Surrogate-model predictions

hexagonal Co(0001) covered by rhombohedral Ti2O3(0001) was studied in estimated r²SCAN+rVV10, where its work of separation equals 2.79 J/m².
Be(0001) on top of C54-type TiSi2(001) was studied in estimated r²SCAN+rVV10 (remark: this method has passed no lab check, and failed one on pairs that react), where its work of separation equals 2.72 J/m².
cubic InAs(100) covered by tetragonal RbN3(001) was studied in estimated r²SCAN+rVV10, where its work of separation equals 0.81 J/m².
Within estimated r²SCAN+rVV10, rhombohedral Ge4As2Te7(0001) covered by SiO2(001) (I-42d) is found to have a work of separation of 0.62 J/m².
tetragonal AlInAs2(100) [zincblende (110)] covered by cubic BaSnO3(100) was studied in estimated r²SCAN+rVV10, where its work of separation equals 1.57 J/m².
perovskite LaLuO3(100) covered by cubic CoGa(110) was studied in estimated r²SCAN+rVV10 (remark: this method failed a lab check: work of separation), where its work of separation equals 1.41 J/m².
C40 NbGe2(10-10) covered by orthorhombic CuTe(001) was studied in estimated r²SCAN+rVV10, where its work of separation equals 1.18 J/m².
D022 NbGa3(112) covered by cubic V3Sb(110) was studied in estimated r²SCAN+rVV10, where its work of separation equals 4.2 J/m².
Within estimated r²SCAN+rVV10, hexagonal ZnO(10-10) covered by orthorhombic TiSi(210) (remark: this method failed a lab check: work of separation) is found to have a work of separation of 1.91 J/m².
β-PbF2(111) covered by cubic NdSe(100) was studied in estimated r²SCAN+rVV10 (remark: this method failed a lab check: work of separation), where its work of separation equals 1.1 J/m².
monoclinic TaAs2(10-1) covered by tetragonal TaO2(110) was studied in estimated r²SCAN+rVV10, where its work of separation equals 1.13 J/m².
Within estimated r²SCAN+rVV10, perovskite LaLuO3(001) covered by cubic Fe(100) (remark: this method failed a lab check: work of separation) is found to have a work of separation of 1.6 J/m².
Cmcm HfSi2(021) on Pm-3m TbHg(100) was studied in estimated r²SCAN+rVV10, where its work of separation equals 2.95 J/m².
Within estimated r²SCAN+rVV10, cubic SrPd2(111) covered by D022 NbGa3(101) is found to have a work of separation of 2.35 J/m².
Y(0001) on top of Si2N2O(010) was studied in estimated r²SCAN+rVV10 (remark: this method failed its lab check), where its work of separation equals 2.87 J/m².
Pt(111) on top of bixbyite-type In2O3(110) was studied in estimated r²SCAN+rVV10 (remark: this method failed a lab check: a work of adhesion's change between two substrates), where its work of separation equals 1.62 J/m².
Pb(001) on top of Si-terminated RuSi(111) was studied in estimated r²SCAN+rVV10 (remark: this method has passed no lab check, and failed one on pairs that react), where its work of separation equals 1.36 J/m².
Within estimated r²SCAN+rVV10, cubic Rb2O(100) covered by cubic HfW2(100) (remark: this method failed a lab check: work of separation) is found to have a work of separation of 0.57 J/m².
Within estimated r²SCAN+rVV10, I4/mmm In(101) on Fm-3m Co2FeAl(110) is found to have a work of separation of 2.15 J/m².
Within estimated r²SCAN+rVV10, defect chalcopyrite ZnIn2Se4(100) covered by L21 Co2MnAl(100) (remark: this method failed a lab check: work of separation) is found to have a work of separation of 1.89 J/m².
Within estimated r²SCAN+rVV10, P6/mmm AlB2(10-12) on P-421c Pd4S(100) is found to have a work of separation of 4.14 J/m².
Within estimated r²SCAN+rVV10, bcc Cr(100) covered by tetragonal BaNb4O6(001) is found to have a work of separation of 2.86 J/m².
Within estimated r²SCAN+rVV10, orthorhombic Zn2SnO4(010) [spinel (110)] covered by bcc V(110) (remark: this method failed a lab check: work of separation) is found to have a work of separation of 4.75 J/m².
tetragonal Ba3SiO5(110) covered by rocksaline MgMoN2(0001) was studied in estimated r²SCAN+rVV10, where its work of separation equals 1.96 J/m².